Machine-learning estimates, not calculations

Within ML-estimated r2SCAN+rVV10, hexagonal Ta2AlC(0001)/tetragonal molybdenum disilicide (110) is found to have a work of separation (WoS) of 5.04 J m-2. Within ML-estimated r2SCAN+rVV10, hexagonal ruthenium(0001)/hexagonal ThNi2(10-11) is found to have a work of separation (WoS) of 4.01 J m-2. Within ML-estimated r2SCAN+rVV10, cubic thorium monotelluride (110)/orthorhombic CaTi2O4(001) is found to have a work of separation (WoS) of 1.47 J m-2. monoclinic indium tantalate (010)/cubic magnesium ditelluride (100) was studied in ML-estimated r2SCAN+rVV10, where its work of separation (WoS) equals 1.05 J m-2. orthorhombic BaCu2Se2(100)/rhombohedral Ge4As2Te7(0001) was studied in ML-estimated r2SCAN+rVV10, where its work of separation (WoS) equals 0.63 J m-2. Within ML-estimated r2SCAN+rVV10, hexagonal cobalt(10-10)/cubic sodium(100) is found to have a work of separation (WoS) of 1.51 J m-2. P21/c Pt5Se4(001) on I4/mmm WSi2(101) was studied in ML-estimated r2SCAN+rVV10, where its work of separation (WoS) equals 1.66 J m-2. Within ML-estimated r2SCAN+rVV10, tetragonal hafnium oxide (001)/cubic calcium oxide (100) is found to have a work of separation (WoS) of 1.01 J m-2.